Neural-network predictions for materials that may not exist (not simulated directly).

Formula  Symmetry  System  Functional  Remark  Result
ScIn3N4  Cm  Mg on In's site, in the growth that favours it most  ML-r²SCAN with HSE06 band edges  further charges may be stable  defect formation energy E^f for a mid-gap Fermi level 1.10 eV
InMg2AgSe4  Cm  Li in an interstitial position  ML-DFT-HSE06  further charges may be stable  (+/0) defect level above the top of the valence band 1.14 eV
NiZn/gallium nitride (000-1) Schottky junction  -  -  ML-DFT-r2SCAN  -  interface energy per unit area 1.52 J m⁻²
SrCu2Te2O6Cl2  P2_1  -  ML-DFT-HSE06  -  estimated band gap 3.43 eV
glassy Si0.17As0.18Te0.65  -  -  ML-DFT-HSE06  a learned potential made the glass  estimated bandgap without tail states 1.52 eV
ScInAs2O8 (116)  I-4m2  from the bulk band edges  ML-DFT-r2SCAN  -  ionization energy 8.21 eV
C8H8N2Te  P-1  -  ML-DFT-HSE06  -  estimated band gap 2.51 eV
amorphous Co58B32Ga10  -  -  ML-DFT-r2SCAN  a learned potential made the glass  energy of formation ΔE_f -0.04 eV/atom
ordered Cs0.5Rb0.5ClO2  Cmcm  -  ML-r²SCANh  -  estimated band gap 4.25 eV
LiCd2AlSe4  I-42m  -  ML-DFT-HSE06  -  estimated band gap 2.60 eV
ZnCuPtPd  P6_3/mmc  -  ML-r²SCAN, from the Fermi surface  -  mean intraband plasma frequency 6.00 eV
K2La3SiH2CF9 (-111)  P1  -  ML-DFT-r2SCAN  -  ionization energy 4.20 eV